Predictions of a model fitted to DFT for real and hypothetical materials (not calculations).

NbNiCuZn intermetallic (space group F-43m, cubic) by ML-r2SCAN => interband contribution to ε_2 at 2 eV 21